Estimates only: a machine-learned model predicted what each named method would give, and no value below is a calculation or measurement. Some random noise has been added.

Next is the Cr_i defect located at the Si(110)/ErBi boundary (remark: an idealized interface), where estimated r2SCAN puts the segregation energy (negative when the best interface site is more stable than a site inside the semiconductor) at -1.35 eV.
This section concerns the Mg-on-Ge substitution directly beside a single C interstitial in SiGe, ordered as zinc blende (the real alloy is random) (remark: all defects neutral), whose binding energy in estimated HSE06 is about 2.2 eV.
Question: For the interface between Pd(001) and fluorite-type CdF2(111) containing 4.8 atoms of C per square nanometre (remark: not checked against measurements), what is the film-substrate work of separation (including relaxation, with the impurity remaining on the surface where it is more stable) in estimated r2SCAN? Answer: about 0.33 J/m².
Question: For Ru-ended RuSi(111) (caesium chloride structure) covered first with H at an areal density of 6.8 nm^-2 and then with Na(110) (remark: not checked against measurements), what is the relaxed work of separation in estimated r2SCAN? Answer: 1.85 J/m2.
According to estimated r2SCAN, the segregation energy (final minus initial energy as the dopant leaves the semiconductor interior for the best interface site) for Ti at an interstitial site at the interface that Si(001) forms with amorphous HfSiO4 (remark: an idealized interface; a learned potential made the glass) equals about 0.0 eV.
Checked the estimated r2SCAN+rVV10 relaxed separation work for Mg(0001) on ZrC(001) (rock salt structure) with Cl impurities at 6.6e14 cm⁻² trapped beneath the film (remark: this method has passed no lab check, and failed one on pairs that react) and got about 0.74 J/m2.
Within estimated r2SCAN+rVV10, the interfacial work of separation for Ca(001) on B-ended aluminium diboride-type ZrB2(0001) with 1.2e15 Cl atoms per square centimetre trapped beneath the film (remark: this method has passed no lab check, and failed one on pairs that react) comes to about 2.8 J/m2.
With estimated r2SCAN, the segregation energy per atom (most stable interface position minus a position inside the semiconductor) for an interstitial B atom at the interface of amorphous Y2O3 on Si(001) (remark: an idealized interface; a learned potential made the glass) is -1.6 eV.
In the case of the nearest-neighbour pair of Ni on a host lattice site and a single Na interstitial in silicon, the defect-pair binding energy (all species neutral, positive for attraction) from estimated HSE06 is 1.35 eV.
For a system consisting of Fe occupying one C site and a single Mn interstitial side by side in diamond, the estimated HSE06 binding energy (cost of moving the two defects far apart, all species neutral) is 5.2 eV.
The value we adopt for the estimated r2SCAN interface segregation energy (lowest-energy interface site minus semiconductor bulk site) of the Li interstitial at the buried interface of Ir2Si-covered SiGe(001) (remark: an idealized interface) is about -0.6 eV.
The estimated r2SCAN value of the relaxed film-substrate work of separation for Zn(0001)/β-gallia-type Ga2O3(100) with Si at 2/3 monolayer coverage between film and substrate (remark: not checked against measurements) is about 0.3 J/m².
Modelling the Zn-on-Si substitution and a single Sc interstitial in adjacent positions in the SiGe lattice (remark: all defects neutral) with estimated HSE06, one finds that the pairwise binding energy is 2.5 eV.
Checked the estimated HSE06 stepwise interstitial binding energy for a single S interstitial attached to the vacancy-centred SnV cluster in germanium (remark: all defects neutral) and got about 2.8 eV.
At the estimated r2SCAN+rVV10 level, the separation energy per unit area (after relaxation, impurity kept on the side that minimizes the energy) for Nb(110) on anti-CdI2-type Ta2C(0001) with an amount of B equivalent to 0.64 ML between them (remark: this method has passed no lab check, and failed one on pairs that react) is 6.4 J/m².
Our estimated HSE06 estimate of the neutral binding energy (referenced to the two isolated neutral defects, positive if pairing is favoured) for a single Te atom replacing As adjacent to the Li interstitial in BAs (F-43m) is 0.3 eV.
Entry for an interface holding H impurities at 7.6e14 cm⁻² between Pt3Sn(111) and Y2Si2O7(110) (thortveitite structure) (remark: not checked against measurements): estimated r2SCAN film-substrate work of separation (including relaxation, with the impurity remaining on the surface where it is more stable) = 0.5 J/m2.
For Co(0001) deposited over O at an areal density of 5.3 nm^-2 on ThO2(111) (fluorite structure) (remark: this method failed a lab check: a work of adhesion's change between two substrates), the estimated r2SCAN+rVV10 relaxed work of separation (impurity left on the energetically preferred surface) is about 1.0 J/m2.
